Rough figures, taken from calculations and perturbed at random

polar orthorhombic HfO2, Mg on Hf's site next to Y on Hf's site by approximate HSE06 → binding energy (positive if they attract) (Fermi level at the conduction band's bottom) -0.01 eV
romarchite (SnO), F in place of one O atom next to a vacancy on the O site by approximate HSE06 → association energy for F_O(+1) + v_O(0) → F_O–v_O(+1) 0.27 eV
4H-SiC, F_C-N_C complex by approximate HSE06 → +2/0 ionization level above the VBM 2.24 eV
bulk hexagonal BN, complex of Be in place of one B atom and a C_N substitution by approximate HSE06 → binding energy in the neutral charge state 0.52 eV
CaF2 (Fm-3m), extra H atom between lattice sites as a nearest neighbour of a vacancy on the Ca sublattice by approximate HSE06 (remark: the host may rearrange around v_Ca–H_i(+1); the host may rearrange around v_Ca(0)) → binding energy of the pair in charge state +1 0.79 eV
HfSiO4, W(i)^+2, zircon-type, unpaired electrons: 2 by approximate r2SCAN → rate-limiting migration barrier (along [0 0 1]) 1.37 eV
wurtzite GaN, Cd substituting for Ga paired with Ge replacing a Ga atom by approximate HSE06 → +1/0 level relative to the VBM -0.25 eV
zinc-blende AlAs (F-43m), single Be atom replacing Al paired with the V_As defect at nearest-neighbour distance by approximate HSE06 → thermodynamic +2/0 level above the valence band 0.48 eV